Surrogate-model predictions

Formula	Symmetry	System	Theory	Remark	Result
wurtzite aluminum nitride	P6₃mc, hexagonal	Ca–Cr complex (Ca_Al–Crᵢ)	ML-HSE06	-	binding energy (positive if they attract) (Ca_Al(0) + Cr_i(+2) → Ca_Al–Cr_i(+2)) 1.59 eV
4H-silicon carbide	-	Sn–Te complex (Sn_Si–Te_Si)	surrogate HSE06	-	binding energy (positive if they attract) (between neutral defects) -0.03 eV
carbon	Fd3̄m, cubic	S–Na complex (S_C–Naᵢ)	ML-predicted HSE06	-	binding energy (positive if they attract) (S_C(+1) + Na_i(+1) → S_C–Na_i(+2)) -0.73 eV
monoclinic HfO2	P21/c	Ba on Hf's site next to interstitial N	ML-HSE06	shallow levels aren't counted	transition level above valence band (-1/-3) 3.22 eV
diamond cubic silicon	-	F–H complex (Fᵢ–Hᵢ)	ML-estimated HSE06	-	binding energy (positive if they attract) (Fermi level at the valence band's top) -0.03 eV
θ-alumina	C2/m, monoclinic	F–N complex (Fᵢ–Nᵢ)	ML-predicted HSE06	shallow levels aren't counted	transition level above valence band (0/-1) 3.48 eV
alpha-quartz germanium dioxide	P3₁21, trigonal	Cd–F complex (Cd_Ge–F_O)	ML-HSE06	shallow levels aren't counted	transition level below conduction band (+1/0) 4.38 eV
IGZO	P2/m, monoclinic	Be–S complex (Be_In–S_O), an ordered alloy	ML-predicted HSE06	shallow levels aren't counted	transition level above valence band (+3/+1) 1.22 eV
alpha-gallium nitride	-	Re–Ga complex (Re_Ga–Gaᵢ)	ML-predicted HSE06	-	binding energy (positive if they attract) (Re_Ga(+2) + Ga_i(+3) → Re_Ga–Ga_i(+5)) -2.04 eV
rutile SnO2	P42/mnm	Al on Sn's site next to I on O's site	estimated HSE06	shallow levels aren't counted	transition level above valence band (+2/+1) 0.96 eV
zincblende gallium arsenide	F4̄3m, cubic	Li–Li complex (Li_Ga–Li_Ga)	ML-estimated HSE06	-	binding energy (positive if they attract) (Fermi level at mid-gap) -0.6 eV
monoclinic zirconia	-	Be–Be complex (Be_Zr–Be_Zr)	ML-HSE06	shallow levels aren't counted	transition level above valence band (+1/0) 0.52 eV
rhombohedral lanthanum aluminate	R3̄c, rhombohedral	Ti–vacancy complex (Ti_La–V_La)	ML-predicted HSE06	-	binding energy (positive if they attract) (between neutral defects) 3.4 eV
wurtzite beryllium oxide	P6₃mc, hexagonal	Te hopping between interstitial positions, q = -2	ML-r²SCAN	-	migration barrier 2.22 eV
zinc-blende InP	F-43m	Ga on In's site next to Sc on In's site	ML-HSE06	-	binding energy (positive if they attract) (between neutral defects) -0.02 eV
wurtzite ZnO	P63mc	Nb on Zn's site next to Ni on Zn's site	ML-HSE06	shallow levels aren't counted	transition level above valence band (+2/+1) 1.98 eV
HfZrO4	Pc	Ta on Hf's site next to interstitial K, an ordered alloy	ML-HSE06	shallow levels aren't counted	transition level below conduction band (+1/0) 0.8 eV